Values estimated by a neural network for known or invented materials:

According to ML-HSE06 + spin-orbit coupling, the interface of MgSSe (68.75% Se) with AlGaSb (62.5% Al) on a (001) In0.125Al0.875As substrate has an estimated energy gap of Al0.625Ga0.375Sb of 0.81 eV.
According to ML-HSE06 + spin-orbit coupling, GaAs0.125P0.625Sb0.25/In0.0625Ga0.9375As0.875P0.125 on GaAs(110) has an estimated energy gap of In0.0625Ga0.9375As0.875P0.125 of 1.31 eV.
According to ML-HSE06 + spin-orbit coupling, the interface of SiGe (90.625% Ge) with ZnMgSe (25% Zn) on a (001) Si0.75Ge0.25 substrate has an estimated energy gap of Zn0.25Mg0.75Se of 2.62 eV.
According to ML-HSE06 + spin-orbit coupling, Cd0.125Mg0.875Se/In0.8125Al0.1875As0.9375P0.0625 on InAs(001) has an estimated energy gap of In0.8125Al0.1875As0.9375P0.0625 of 0.66 eV.
At the ML-HSE06 + spin-orbit coupling level, the interface of SiGe (25% Ge) with SiGe (43.75% Ge) on a (001) GaAs substrate shows an estimated energy gap of Si0.5625Ge0.4375 of 0.82 eV.
At the ML-HSE06 + spin-orbit coupling level, In0.625Al0.1875Ga0.1875As/AlP0.8125Sb0.1875 on GaAs(001) shows an estimated energy gap of AlP0.8125Sb0.1875 of 1.53 eV.
According to ML-HSE06 + spin-orbit coupling, In0.6875Al0.25Ga0.0625Sb/InAs0.875Sb0.125 on In0.5Al0.5Sb(110) has an estimated energy gap of InAs0.875Sb0.125 of 0.077 eV.
According to ML-HSE06 + spin-orbit coupling, the interface of AlGaSb (12.5% Al) with AlGaSb (87.5% Al) on a (001) GaAs substrate has an estimated energy gap of Al0.875Ga0.125Sb of 0.69 eV.
At the ML-HSE06 + spin-orbit coupling level, GaAs0.4375Sb0.5625/ZnS0.5Se0.4375Te0.0625 on GaAs(001) shows an estimated energy gap of ZnS0.5Se0.4375Te0.0625 of 2.41 eV.
At the ML-HSE06 + spin-orbit coupling level, the interface of In0.4375Ga0.5625As0.3125P0.6875 with AlGaAs (18.75% Al) on a (001) In0.5Al0.5P substrate shows an estimated energy gap of Al0.1875Ga0.8125As of 1.48 eV.
According to ML-HSE06 + spin-orbit coupling, the interface of In0.1875Al0.125Ga0.6875Sb with AlPSb (87.5% Sb) on a (001) InAs0.5Sb0.5 substrate has an estimated energy gap of AlP0.125Sb0.875 of 1.00 eV.
According to ML-HSE06 + spin-orbit coupling, the interface of InAlN (37.5% In) with CdZnO (6.25% Cd) on a (10−10) GaN substrate has an estimated energy gap of Cd0.0625Zn0.9375O of 2.39 eV.